Estimates, from a fitted model

Columns: ML-estimated c-axis lattice constant [Angstrom]; ML-estimated maximum zone-centre phonon frequency [cm^-1]; ML-estimated formation enthalpy per atom [eV/atom]; ML-estimated atomic volume [Å³]; ML-estimated bulk modulus [GPa]
YCu$_3$(OH)$_6$Br$_3$ [P$\bar{3}$m1] is 6.7 2721 -1.31 12.84 39
Dy$_3$S$_4$O$_{12}$F [P6$_3$mc] is 7.9 1109 -2.50 15.23 52
Y$_6$Al$_{43}$Pd$_4$ [P6$_3$/mcm] is 10.1 366 -0.37 18.04 90
Ba$_2$CrO$_3$FeAs [P4/nmm] is 13.7 559 -2.13 17.24 79
ZnAg2GeS4 [I-4] is 10.6 384 -0.50 21.3 62
SrRu$_2$Si$_{1.9}$Sn$_{0.1}$ [I4/mmm] is 11.8 425 -0.67 18.33 90
Nd$_5$In$_3$Br [P6$_3$/mcm] is 7.9 173 -0.80 29.4 52
KCr(SeO4)2 [P-3] is 11.4 942 -1.35 14.38 31
SrNdCoS$_4$ [I4/mmm] is 11.6 368 -1.75 22.3 63
NbRhBi [P6$_3$/mmc] is 6.9 217 -0.21 19.47 140
LaCo$_{1.78}$Fe$_{0.2}$As$_2$ [I4/mmm] is 11.5 269 -0.79 17.37 90
Ca0.72Sr0.28Co1.88As2 [I4/mmm] is 12.0 281 -0.63 17.24 63
DyIn5Cu [P4/mmm] is 9.0 182 -0.32 22.7 64
Ta$_{0.75}$Ti$_{0.25}$CoGe [P6$_3$/mmc] is 6.9 345 -0.49 13.95 200
CeHgPS [P4/nmm] is 11.8 346 -1.24 23.5 65
KRbO [I-4m2] is 7.8 251 -1.23 23.0 29